Machine-learning estimates, not calculations

Formula & Symmetry & System & Theory & Remark & Result \\
\hline
β-Ga2O3 & - & As_O substitutional defect in the first coordination shell of P at a site normally held by O & ML-HSE06 & shallow levels aren't counted & transition level above valence band (+1/0) 2.41 eV \\
cubic diamond (C) & - & Sc_C-Sn_C pair & ML-estimated HSE06 & shallow levels aren't counted & ε(+1/0) − E_V 3.29 eV \\
bixbyite In2O3 & - & Zn on In's site next to interstitial Cl & ML-predicted HSE06 & shallow levels aren't counted & transition level above valence band (+1/0) 0.5 eV \\
zinc-blende GaSb & F-43m & single Ca atom replacing Ga paired with one Sb atom in an interstitial position at nearest-neighbour distance & ML-estimated HSE06 & shallow levels aren't counted & energy of the 0/-1 transition above the valence band top 0.69 eV \\
quartz-type GeO2 & - & Si-on-O substitution with substitutional Be on the Ge site as its nearest neighbour & ML-predicted HSE06 & shallow levels aren't counted & thermodynamic +5/+4 level above the valence band 0.3 eV \\
CaF2 & Fm-3m & Mg-on-Ca substitution with the C_F substitutional defect as its nearest neighbour & estimated HSE06 & shallow levels aren't counted & thermodynamic +5/+3 level above the valence band 3.36 eV \\
InGaZnO4 & P2/m & Sb substituting for In paired with Ta at an In site, an ordered alloy & ML-predicted HSE06 & shallow levels aren't counted & transition level above valence band (+4/+3) 2.86 eV \\
tetragonal SrTiO3 & - & Hf_Sr-Si_Ti pair & ML-estimated HSE06 & shallow levels aren't counted & thermodynamic +2/+1 level above the valence band 3.33 eV \\